Predictions of a model fitted to DFT for real and hypothetical materials.

According to ML-r2SCAN+rVV10 and r2SCAN, K3As (space group P63/mmc) has an electron-polaron mass m_pol of 0.190 mₑ.
According to ML-r2SCAN+rVV10, BaAg2TeSe (space group P3m1) has a longitudinal sound velocity of 3.15 km/s.
At the ML-r2SCAN+U level, V5Li3O10 (space group P-1) shows a C33 of 228 GPa.
At the ML-DFT (r2SCAN) level, Pd8Ge2S (space group C2/m) shows an interband ε2 at 3 eV of 12.1.
At the ML-DFT (r2SCAN) level, ordered Ca0.25Sr0.75Zr0.5Ti0.5O3 (space group P-1) shows a mean atomic volume of 12.8 A^3/atom.
At the ML-DFT (r2SCAN) level, Ca2Sr4SiGe2 (space group C2/m) shows a hole Fröhlich coupling constant of 0.99.
At the ML-DFT (r2SCAN) level, MnSiNi3RuPt3 (space group P23) shows an interband ε2 at 1.5 eV of 37.4.
At the ML-DFT (r2SCAN) level, Ru7Pa4As6 (space group Im-3m) shows a ρλ of 30.8 ×10⁻¹⁶ Ω m².